Estimated by a model fitted to DFT

{"formula": "beta-gallium sesquioxide", "sg": "C2/m", "case": "defect pair of a substitutional lanthanum impurity at the gallium site and a fluorine interstitial (La_Ga–F_i)", "xc": "ML-predicted HSE06", "remark": "shallow levels aren't counted", "ε(+1/0) − Ev [eV]": 0.73}